Machine-learning estimates, not calculations

compound	space group	case	method	binding energy (positive if they attract) (Sn_Ga(+1) + Be_i(+2) → Sn_Ga–Be_i(+3)) [eV]
wurtzite GaN	P63mc	Sn on Ga's site next to interstitial Be	surrogate HSE06	-1.06